Machine-learning estimates, not calculations

- 4H-silicon carbide, Sb_C–C_i: ML-predicted DFT-HSE06 (remark: shallow levels aren't counted) donor level (+/0) above E_v 2.01 eV
- ordered Hf0.5Zr0.5O2 (space group Pc), Re_Hf–V_Hf, chemically ordered alloy: ML-predicted DFT-HSE06 (remark: shallow levels aren't counted) transition level (4−/5−) above E_v 5.14 eV
- sapphire (alumina), B_Al–Fe_Al: estimated DFT-HSE06 (remark: shallow levels aren't counted) triple donor level (3+/2+) above E_v 0.15 eV
- m-hafnium oxide, N_O–N_O: ML-DFT-HSE06 (remark: shallow levels aren't counted) transition level (+/2−) above E_v 2.59 eV
- monoclinic zirconia (space group P21/c), Fe_Zr–V_Zr: estimated DFT-HSE06 (remark: shallow levels aren't counted) acceptor level (0/−) above E_v 1.29 eV
- 2H-molybdenum disulfide, interstitial Ni neighboring interstitial vanadium: surrogate DFT-HSE06 (remark: shallow levels aren't counted) donor level (+/0) above E_v 1.12 eV
- α-quartz SiO2 (space group P3221), Ge on Si's site next to Lu on Si's site: surrogate DFT-HSE06 (remark: shallow levels aren't counted) acceptor level (0/−) above E_v 2.02 eV
- C-type yttrium oxide, B_Y–Zr_Y: estimated DFT-HSE06 (remark: shallow levels aren't counted) transition level (+/−) above E_v 4.88 eV